According to ML-r2SCAN+rVV10 with HSE06 band edges, trigonal GaPO₄(0001) covered by orthorhombic Ag₂SeO₄(001), coincidence cell 2 has a valence offset (film less substrate) of 1.69 eV. According to ML-DFT (r2SCAN), triclinic C3 K2 O2 (P1̄) has a mean electron mass of 3.4 electron masses. At the ML-r2SCAN+rVV10 level, a-Si₂₅.₃Na₁₆.₁O₅₈.₆ (remark: a learned potential made the glass) shows a formation energy of -2.77 eV/atom. At the ML-DFT (r2SCAN) level, the (11-23) surface of Mn2Ir3 (R-3m) shows a work function of 4.95 eV. At the ML-r2SCAN+D4 level, rhombohedral F6 In1 Ta1(011̄8) surface (R3̄) shows an ionization potential of 7.27 eV. According to ML-r2SCAN+rVV10, monoclinic Bi1 Ce1 Rb2 Se4 (P2/m) has a hole mass of 30.4 m_e. According to ML-DFT (r2SCAN), Mg4ZrSn (Immm) has a bulk modulus of 55 GPa. At the ML-r2SCAN+U+rVV10 level, orthorhombic Eu1 O14 Sb5 (Pmmn) shows an energy of formation of -1.82 eV per atom. At the ML-G0W0 with spin-orbit coupling level, monoclinic C₆H₄PbS₂ (P2₁/c) shows an estimated band gap of 2.38 eV. At the ML-DFT (r2SCAN) level, the (102) surface of SmY2O2 (I4/mmm) shows a surface energy of 0.93 J/m². According to ML-DFT (r2SCAN), ThHfPdPt (F-43m) has a plasma frequency of 5.13 eV. At the ML-r2SCAN+rVV10 level, monoclinic Ni1 Sn2 Te3 (P2₁/m) shows a bulk modulus of 31.3 GPa.